Q: What does ML-r2SCAN give for amorphous In71As20W9 oxide (remark: a learned potential made the glass)?
A: The low-frequency dielectric constant is 15.

Task: estimate the ML-r2SCAN result for amorphous H₀.₄₆B₀.₃₄N₀.₂ (mass density 2.272 g cm⁻³) (remark: a learned potential made the glass).
Answer: low-frequency dielectric constant 7.0

Q: What does ML-r2SCAN give for amorphous Ta79Al21 oxynitride with 43% N (remark: a learned potential made the glass)?
A: The low-frequency dielectric constant is 21.

Task: estimate the ML-r2SCAN result for amorphous Al₀.₅Si₀.₂₈P₀.₂₂O₁.₈₆ (remark: a learned potential made the glass).
Answer: low-frequency dielectric constant 5.2

Task: estimate the ML-r2SCAN result for amorphous La39Co38Si23 oxynitride with 43% N (remark: a learned potential made the glass).
Answer: low-frequency dielectric constant 20

Task: estimate the ML-r2SCAN result for amorphous Si₀.₅₇C₀.₁₄N₀.₂₉ (mass density 2.745 g cm⁻³) (remark: a learned potential made the glass).
Answer: low-frequency dielectric constant 13

Task: estimate the ML-r2SCAN result for amorphous Si₀.₇₄La₀.₂₆OxNy (N/(N+O) = 0.13) (remark: a learned potential made the glass).
Answer: low-frequency dielectric constant 10

Q: What does ML-r2SCAN give for amorphous Zn₀.₄₇Al₀.₂₉Si₀.₁₇Sn₀.₀₇O₁.₃₈₅ (remark: a learned potential made the glass)?
A: The low-frequency dielectric constant is 10.